Surrogate-model predictions (not simulated directly):

Q: What does ML-r²SCAN give for La in Ag at 700 K?
A: The intergranular segregation free energy is -0.91 eV.

Q: What does ML-r²SCAN give for copper containing dissolved iodine at 400 kelvin?
A: The intergranular segregation free energy is -1.32 eV.

Task: estimate the ML-r²SCAN result for copper containing dissolved antimony at 400 kelvin.
Answer: intergranular segregation free energy -0.75 eV

Q: What does ML-r²SCAN give for titanium containing dissolved scandium at 400 kelvin?
A: The intergranular segregation free energy is -0.12 eV.

Task: estimate the ML-r²SCAN result for Zn in W at 550 K.
Answer: intergranular segregation free energy -0.92 eV

Task: estimate the ML-r²SCAN result for Mn in Al at 550 K.
Answer: intergranular segregation free energy -0.10 eV

Q: What does ML-r²SCAN give for As in Cu at 450 K?
A: The intergranular segregation free energy is -0.63 eV.

Task: estimate the ML-r²SCAN result for Ta in Al at 750 K.
Answer: intergranular segregation free energy -0.31 eV